Estimates for ideal, clean interfaces

We ran estimated r²SCAN+rVV10 on Ag(111) grown on CdBr₂(0001) (remark: this method failed a lab check: work of separation) and found that its ideal work of separation is 0.4 J m-2.

When ZnGa₂O₄(111) grown on La₂O₂S(0001) is calculated with estimated r²SCAN+rVV10, the ideal work of separation is 1.6 J m-2.

We ran estimated r²SCAN+rVV10 on KAlF₄(001) grown on Rb₂CaH₄(001) and found that its ideal work of separation is 0.3 J m-2.

When Ni₂In₃(101̄0) grown on zinc-blende BN(111)B is calculated with estimated r²SCAN+rVV10 (remark: this method failed a lab check: work of separation), the ideal work of separation is 3.1 J m-2.

We ran estimated r²SCAN+rVV10 on Nb₂Se(001) grown on LaH₂(110) and found that its ideal work of separation is 1.1 J m-2.

We ran estimated r²SCAN+rVV10 on Sb₂S₃(100) grown on LaRhO₃(001) and found that its ideal work of separation is 1 J m-2.

When HfTe₃(001) grown on BaHfN₂(001) is calculated with estimated r²SCAN+rVV10 (remark: this method failed a lab check: work of separation), the ideal work of separation is 0.8 J m-2.

When Pm-3m NiAl(111) on Cmcm Pd3Te2(021) is calculated with estimated r²SCAN+rVV10, the ideal work of separation is 2.9 J m-2.

When I4/mcm Mo5Si3(100) on I4/mmm MoSi2(001) is calculated with estimated r²SCAN+rVV10, the ideal work of separation is 4 J m-2.

When Mg₃NF₃(100) grown on BaF₂(110) is calculated with estimated r²SCAN+rVV10, the ideal work of separation is 1.1 J m-2.

When LaPd₃(111) grown on Pt₂Te₃(0001) is calculated with estimated r²SCAN+rVV10, the ideal work of separation is 1.5 J m-2.

When Mn₃Ga(001) grown on NdGaO₃(001) is calculated with estimated r²SCAN+rVV10 (remark: this method failed a lab check: work of separation), the ideal work of separation is 2 J m-2.

When W₂C(101) grown on Ta₂C(011̄1) is calculated with estimated r²SCAN+rVV10, the ideal work of separation is 4.5 J m-2.

We ran estimated r²SCAN+rVV10 on HfSiS(001) grown on PdGa(111) and found that its ideal work of separation is 1.1 J m-2.

When Pnma LaGaO3(100) on P-4m2 AlInP2(100) [zincblende (110)] is calculated with estimated r²SCAN+rVV10, the ideal work of separation is 2 J m-2.

When Fe(110) grown on KO(110) is calculated with estimated r²SCAN+rVV10 (remark: this method failed a lab check: work of separation), the ideal work of separation is 1.4 J m-2.

When Hf₂Si(001) grown on BaHI(001) is calculated with estimated r²SCAN+rVV10 (remark: this method failed a lab check: work of separation), the ideal work of separation is 0.7 J m-2.

When t-HfO₂(101) grown on rhombohedral InSe(0001) is calculated with estimated r²SCAN+rVV10, the ideal work of separation is 0.3 J m-2.

When YH₂(111) grown on CoSi(100) is calculated with estimated r²SCAN+rVV10, the ideal work of separation is 2.4 J m-2.

We ran estimated r²SCAN+rVV10 on Mo₃Te₄(101̄1) grown on SrO(100) (remark: this method failed a lab check: work of separation) and found that its ideal work of separation is 0.6 J m-2.

We ran estimated r²SCAN+rVV10 on TiC(100) grown on Li₃As(0001) (remark: this method failed a lab check: work of separation) and found that its ideal work of separation is 0.8 J m-2.

We ran estimated r²SCAN+rVV10 on Fm-3m Ca(111) on Fm-3m VH2(111) and found that its ideal work of separation is 1.6 J m-2.

When R-3c LaCuO3(01-12) on P21/m HfTe3(001) is calculated with estimated r²SCAN+rVV10, the ideal work of separation is 0.7 J m-2.

When Hf(101̄0) grown on SrS₂(100) is calculated with estimated r²SCAN+rVV10 (remark: this method failed a lab check: work of separation), the ideal work of separation is 3.3 J m-2.

We ran estimated r²SCAN+rVV10 on YNi₂(110) grown on BeS(110) (remark: this method failed a lab check: work of separation) and found that its ideal work of separation is 1.8 J m-2.

When VTc(111) grown on TiRu(100) is calculated with estimated r²SCAN+rVV10, the ideal work of separation is 4.9 J m-2.

When RbDyO₂(101̄1) grown on CaO(100) is calculated with estimated r²SCAN+rVV10, the ideal work of separation is 0.5 J m-2.

We ran estimated r²SCAN+rVV10 on Ag(111) grown on Li(100) and found that its ideal work of separation is 1.6 J m-2.

We ran estimated r²SCAN+rVV10 on TiSi₂(010) (Cmcm) grown on ScNbO₄(110) (remark: this method failed a lab check: work of separation) and found that its ideal work of separation is 1.6 J m-2.

When Rh(110) grown on Pt(100) is calculated with estimated r²SCAN+rVV10, the ideal work of separation is 4.3 J m-2.

When Ir(100) grown on ZrRu(110) is calculated with estimated r²SCAN+rVV10, the ideal work of separation is 5.9 J m-2.

We ran estimated r²SCAN+rVV10 on LaRh₂(110) grown on V₃Si(110) and found that its ideal work of separation is 4.8 J m-2.